Task: estimate the ML-DFT (r2SCAN) result for a dilute solid solution of sulfur in aluminium (Fd3̄m).
Answer: solution energy referenced to the solute's elemental chemical potential 0.67 eV

Task: estimate the ML-DFT (r2SCAN) result for IrMnY₂ (C2/m).
Answer: ωp 2.03 eV

Task: estimate the ML-r2SCAN+rVV10 result for Y(0001) on a Co-terminated FeSi-type CoSi(111) substrate (remark: this method failed a lab check).
Answer: work of interfacial separation per unit area 3.76 J m⁻²

Q: What does ML-DFT (r2SCAN) give for Ca₂Ga₃Mn (R3̄m)?
A: The incompressibility is 57 GPa.

Q: What does ML-DFT (r2SCAN) give for Ag₇Ir₃La₇Pd₁₄Rh₇ (P3m1) (remark: without LO-TO splitting)?
A: The ω_max(Γ) is 251 1/cm.

Q: What does ML-r2SCAN+rVV10 with HSE06 band edges give for a film of Au(111) (Fm3̄m) on La₂Hf₂O₇(110) (Fd3̄m) (remark: this method failed a lab check)?
A: The Ec − EF at the interface is 3.21 eV.

Task: estimate the ML model of a dielectric-dependent hybrid with spin–orbit coupling result for the β-Al₀.₅In₀.₅GaO₃/β-(Al₀.₁₂₅Ga₀.₈₇₅)₂O₃ heterojunction on β-Al₀.₂₅In₀.₂₅Ga₁.₅O₃(001) (remark: this method failed a lab check).
Answer: valence band step from β-Al₀.₂₅Ga₁.₇₅O₃ to β-Al₀.₅In₀.₅GaO₃ 0.16 eV

Q: What does ML-r2SCAN+U give for AgCoF₆Mg (P3̄1c)?
A: The E_form is -2.49 eV/atom.

Q: What does ML-DFT (r2SCAN) give for the (10-10) surface of Ti2TaBe3 (P63/mmc)?
A: The specific surface energy is 2.36 J m⁻².

Task: estimate the ML-r2SCAN+rVV10 with HSE06 band edges result for a BeSiN₂(100) (Pna2₁)/Sb₂S₃(101) (Pnma) junction.
Answer: valence band step from Sb₂S₃ to BeSiN₂ -1.45 eV

Q: What does ML-r2SCAN with HSE06's shift give for a-Sb₄₅Ge₂₉Te₂₆ (remark: a learned potential made the glass; this method failed a lab check)?
A: The predicted Tauc gap is 0.27 eV.

Q: What does ML-r2SCAN with hybrid band edges give for amorphous Hf0.8Ho0.2O1.63N0.18 on Si (remark: a learned potential made the glass; this method failed a lab check; 4f levels left out)?
A: The conduction-band offset ΔEc (barrier for electrons) is 1.43 eV.

Task: estimate the ML-DFT (r2SCAN) result for Co₂GaTi₃ (P4/mmm).
Answer: predicted band-gap energy 0.00 eV

Task: estimate the ML-r2SCAN+rVV10 result for MgPb₃Se₁₆Sn₄Zr₂ (P2₁).
Answer: G 18.2 GPa

Q: What does ML-r2SCAN+rVV10 give for monolayer PtSe2 on TiN(100)?
A: The unrelaxed interfacial cleavage energy is 1.02 J m⁻².

Q: What does ML-r2SCAN+rVV10 give for Bi₇Rh₇V₆ (P1)?
A: The incompressibility is 111 GPa.

Q: What does ML-DFT (r2SCAN) give for Li dissolved in Al at 500 K?
A: The grain boundary segregation free energy is -0.22 eV.

Q: What does ML-r2SCAN+rVV10 with HSE06 band edges give for Al₃Sc(111) on a lithium niobate-type LiNbO₃(112̄0) substrate?
A: The Ec − EF at the interface is 0.63 eV.

Task: estimate the ML-DFT (r2SCAN) result for Fe in Au at 550 K.
Answer: grain boundary segregation free energy -0.09 eV

Q: What does ML-r2SCAN with hybrid band edges give for the a-La₀.₈Mg₀.₂O₁.₄/Ge interface (remark: a learned potential made the glass; this method failed a lab check)?
A: The conduction-band offset ΔEc (barrier for electrons) is 2.80 eV.

Task: estimate the ML-DFT (r2SCAN) result for a ZrAu₂/α-Ga₂O₃(0001) Schottky junction.
Answer: interface energy per unit area -1.86 J m⁻²

Task: estimate the ML-r2SCAN+rVV10 result for Cl₇Cs₂RbSr₂ (C2/m).
Answer: predicted band-gap energy 5.59 eV

Task: estimate the ML-HSE06 with spin–orbit coupling result for the MgSeTe (Te fraction 0.875)/InAlAs (In fraction 0.6875) heterojunction on GaAs₀.₀₆₂₅Sb₀.₉₃₇₅(001) (remark: this method failed a lab check).
Answer: valence band step from In₀.₆₈₇₅Al₀.₃₁₂₅As to MgSe₀.₁₂₅Te₀.₈₇₅ -0.65 eV

Q: What does ML-DFT (r2SCAN) give for Ba₂PtZn₆ (P3̄m1)?
A: The G is 14.4 GPa.